Formula  Theory  Remark  Work of separation [J/m²]
cubic RbCl(100)/FeIr(001) (P4/mmm)  ML-r²SCAN+rVV10  this method failed a lab check  0.6
Fd-3m LiGa(111) on C2/c Ba2ZnO3(001)  ML-r²SCAN+rVV10  this method failed a lab check  1.1
bcc Na(110)/tetragonal NbPd3(001)  ML-r²SCAN+rVV10  this method failed a lab check  1.6
hexagonal WN(0001)/rhombohedral KErS2(10-14)  ML-r²SCAN+rVV10  this method failed a lab check  1.7
P6/mmm NbB2(10-11) on R3m GeTe(11-20)  ML-r²SCAN+rVV10  this method failed a lab check  1.2
rhombohedral As(0001)/rhombohedral Y6WO12(11-20)  ML-r²SCAN+rVV10  this method failed a lab check  0.4
tetragonal Nb3Si2(110)/cubic Xe(110)  ML-r²SCAN+rVV10  this method failed a lab check  0.2
C49 ZrSi2(010)/rhombohedral CuAlO2(01-12)  ML-r²SCAN+rVV10  this method failed a lab check  1.6
hexagonal BN(0001)/zircon-type ZrSiO4(110)  ML-r²SCAN+rVV10  this method failed a lab check  0.3
cubic AlAs(110)/rhombohedral GeTe(11-20)  ML-r²SCAN+rVV10  this method failed a lab check  0.8
fcc Ag(111)/ZnMg2Sb2(0001) (P-3m1)  ML-r²SCAN+rVV10  this method failed a lab check  1.2
fluorite CaF2(110)/orthorhombic Ca2Si(001)  ML-r²SCAN+rVV10  this method failed a lab check  0.9